Estimated by a model fitted to DFT

According to ML-r2SCAN+rVV10, the AgCuS(001)/MgTe(10-10) interface has a work of separation of 0.83 J/m².
At the ML-r2SCAN+rVV10 level, the N-terminated TaN(10−12) (tungsten carbide structure)–La(111) interface (remark: this method has passed no lab check, and failed one on pairs that react) shows a work of separation of 3.26 J/m².
At the ML-r2SCAN+rVV10 level, the InSbS3(001)/ScBO3(10-14) interface shows a work of separation of 0.43 J/m².
At the ML-r2SCAN+rVV10 level, the YRh2(100)/BaSe(100) interface (remark: this method failed a lab check: work of separation) shows a work of separation of 1.16 J/m².
According to ML-r2SCAN+rVV10, the Sc5Si3(0001)/Ti2GaN(0001) interface has a work of separation of 3.8 J/m².
At the ML-r2SCAN+rVV10 level, the Cu2SnTe3(101)/Sm(0001) interface shows a work of separation of 1.94 J/m².
According to ML-r2SCAN+rVV10, the YPt2(111)/Ba3P2O8(0001) interface (remark: this method failed a lab check: work of separation) has a work of separation of 1.54 J/m².
According to ML-r2SCAN+rVV10, the hexagonal NbN(10-10)/YGa2(0001) interface has a work of separation of 3.09 J/m².
At the ML-r2SCAN+rVV10 level, the Ti4O5(100)/Nb4N5(100) interface shows a work of separation of 4.09 J/m².
According to ML-r2SCAN+rVV10, the BaO(100)/Ca2ZnN2(001) interface has a work of separation of 0.67 J/m².
At the ML-r2SCAN+rVV10 level, the V3Ge(110)/LaRh(010) interface shows a work of separation of 2.8 J/m².
According to ML-r2SCAN+rVV10, the Fe(110)/Mo5Ge3(110) interface has a work of separation of 4.18 J/m².